Estimates for ideal, clean interfaces

surrogate r2SCAN+rVV10 predicts that Pm-3m ErMg(110) deposited on Pm-3m ThTe(110) has an interface separation energy of 1.98 J m-2.
surrogate r2SCAN+rVV10 gives Cr(110) on top of MnP-type PdSi(111) (remark: this method has passed no lab check, and failed one on pairs that react) a work of interfacial separation per unit area of 3.55 J m-2.